| formula | method | remark | electron barrier from the first layer into the second [eV] |
|---|---|---|---|
| Ga$_{0.375}$In$_{0.625}$As–GaSb heterointerface (substrate: InAs(001)) | ML-HSE06 + spin-orbit coupling | this method failed a lab check | 0.9 |
| In$_{0.0625}$Al$_{0.9375}$As$_{0.4375}$P$_{0.5625}$–In$_{0.125}$Al$_{0.1875}$Ga$_{0.6875}$As heterointerface (substrate: AlAs(001)) | ML-HSE06 + spin-orbit coupling | this method failed a lab check | 0.1 |
| GaSb$_{0.875}$As$_{0.125}$–GaSb$_{0.125}$As$_{0.875}$ heterointerface (substrate: In$_{0.375}$Al$_{0.625}$As(001)) | ML-HSE06 + spin-orbit coupling | this method failed a lab check | -0.5 |
| In$_{0.3125}$Al$_{0.6875}$As–Ga$_{0.4375}$Al$_{0.5625}$As heterointerface (substrate: Al$_{0.5625}$Ga$_{0.4375}$As(110)) | ML-HSE06 + spin-orbit coupling | this method failed a lab check | 0.2 |
| Ge$_{0.40625}$Si$_{0.59375}$–Ge$_{0.46875}$Si$_{0.53125}$ heterointerface (substrate: Ge(110)) | ML-HSE06 + spin-orbit coupling | this method failed a lab check | 0.0 |
| GaAs0.125P0.875/In0.1875Al0.375Ga0.4375P on GaAs(001) | ML-HSE06 + spin-orbit coupling | this method failed a lab check | 0.0 |
| In0.25Al0.3125Ga0.4375As/Hg0.625Cd0.375S0.0625Te0.9375 on GaSb(001) | ML-HSE06 + spin-orbit coupling | this method failed a lab check | -0.2 |
| Al$_{0.8125}$In$_{0.1875}$N–In$_{0.0625}$Al$_{0.1875}$Ga$_{0.75}$N heterointerface (substrate: ZnO(0001)) | ML-HSE06 + spin-orbit coupling | this method failed a lab check | -0.3 |
| In$_{0.3125}$Al$_{0.375}$Ga$_{0.3125}$Sb–Al$_{0.25}$In$_{0.75}$P heterointerface (substrate: GaSb(110)) | ML-HSE06 + spin-orbit coupling | this method failed a lab check | -0.7 |
| InP$_{0.8125}$As$_{0.1875}$–Al$_{0.9375}$Ga$_{0.0625}$As$_{0.5625}$P$_{0.4375}$ heterointerface (substrate: In$_{0.1875}$Al$_{0.8125}$As(001)) | ML-HSE06 + spin-orbit coupling | this method failed a lab check | 0.2 |
| Al0.6875Ga0.3125N/In0.125Al0.875N on Al0.1875Ga0.8125N(0001) | ML-HSE06 + spin-orbit coupling | this method failed a lab check | -0.2 |
| CdTe/In0.0625Ga0.9375Sb on CdTe(110) | ML-HSE06 + spin-orbit coupling | this method failed a lab check | -0.6 |
| Ga$_{0.75}$In$_{0.25}$Sb–GaSb heterointerface (substrate: GaP$_{0.125}$Sb$_{0.875}$(001)) | ML-HSE06 + spin-orbit coupling | this method failed a lab check | 0.1 |
| Ge$_{0.5}$Si$_{0.5}$–Ge$_{0.84375}$Si$_{0.15625}$ heterointerface (substrate: Si$_{0.25}$Ge$_{0.75}$(001)) | ML-HSE06 + spin-orbit coupling | this method failed a lab check | 0.3 |
| In$_{0.3125}$Al$_{0.375}$Ga$_{0.3125}$As–AlSb$_{0.125}$As$_{0.875}$ heterointerface (substrate: InP(001)) | ML-HSE06 + spin-orbit coupling | this method failed a lab check | 0.2 |
| In$_{0.5}$Al$_{0.4375}$Ga$_{0.0625}$As–InAs heterointerface (substrate: In$_{0.75}$Ga$_{0.25}$As$_{0.0625}$P$_{0.9375}$(001)) | ML-HSE06 + spin-orbit coupling | this method failed a lab check | -0.6 |